| Compound | Functional | Remark | Young's modulus (Y) [GPa] |
|---|---|---|---|
| amorphous C83H17 at 1.945 g/cm³ | ML-r2SCAN+rVV10 | a learned potential made the glass | 183 |
| amorphous Rh38Ga34Zr28 oxide | ML-r2SCAN+rVV10 | a learned potential made the glass | 112 |
| SiB glass (atomic ratio Si:B = 30:70, ρ = 2.350 g/cm³) | ML-r2SCAN+rVV10 | a learned potential made the glass | 202 |
| lanthanum silicon oxynitride glass (La0.95Si0.05O1.053N0.315) | ML-r2SCAN+rVV10 | a learned potential made the glass | 73 |
| amorphous P67La33 oxynitride with 23% N | ML-r2SCAN+rVV10 | a learned potential made the glass | 73 |
| indium tin gallium oxide glass (Sn/(In+Sn+Ga) = 0.2, Ga/(In+Sn+Ga) = 0.04) | ML-r2SCAN+rVV10 | a learned potential made the glass | 112 |
| amorphous Ge20Se47Te33 | ML-r2SCAN+rVV10 | a learned potential made the glass | 16 |
| glassy Hf-Ta (10 at.% Ta, balance Hf) | ML-r2SCAN+rVV10 | a learned potential made the glass | 89 |